Provenance: each value below was estimated by a machine-learned model emulating the named method, and none was calculated or measured. Some random noise has been added.

ML-estimated HSE06 hybrid DFT puts the pairing energy (neutral pair from neutral constituents, isolated defects minus complex) for the nickel–silver complex (Niᵢ–Agᵢ) in Si-I at about 0.5 eV.
Note on Ag on Si's site next to N on Si's site in diamond cubic Si (Fd-3m): binding energy of the complex (neutral pair from neutral constituents, > 0 is attractive) with ML-estimated HSE06 hybrid DFT is 1.83 eV.
Modelling interstitial ruthenium paired with a platinum substitutional (Ruᵢ–Pt_Ge) in diamond-cubic Ge (Fd3̄m, No. 227) with ML-estimated HSE06 hybrid DFT, one finds that the binding energy (energy cost of separating the pair) for neutral defects is 1.3 eV.
The entry for a pair made of a N substitutional and a Pd substitutional in Ge records the ML-estimated HSE06 hybrid DFT association energy for neutral pair from neutral constituents (energy cost of separating the pair) as 1.8 eV.
For Na on Si's site next to interstitial Ag in zinc-blende SiGe (F-43m, an ordered alloy), the E<sub>b</sub> (neutral pair from neutral constituents, > 0 is attractive) at the ML-estimated HSE06 hybrid DFT level of theory is 3.4 eV.
If ML-estimated HSE06 hybrid DFT is used for a pair made of a substitutional Sn impurity at the Si site and interstitial Nb (Sn_Si–Nb_i) in zinc-blende Si0.5Ge0.5 (No. 216, chemically ordered alloy), the resulting pair binding energy for neutral pair from neutral constituents (energy released on pairing) is about 0.1 eV.
Estimated binding energy (positive if they attract) (between neutral defects) for the In_{Si}–F_{Ge} complex in zinc-blende Si₀.₅Ge₀.₅ (an ordered alloy) (ML-estimated HSE06 hybrid DFT): about 1.82 eV.
Our ML-estimated HSE06 hybrid DFT estimate of the binding energy E_b (neutral pair from neutral constituents, > 0 is attractive) for a pair made of a S-on-Ge substitution and a Hf interstitial defect (S_{Ge}–Hf_{i}) in zinc-blende SiGe (chemically ordered alloy) is 1.7 eV.
Property: E_bind for neutral pair from neutral constituents (isolated defects minus complex); system: the Mo_{i}-Y_{Si} complex in Si; ML-estimated HSE06 hybrid DFT value: about 2.31 eV.
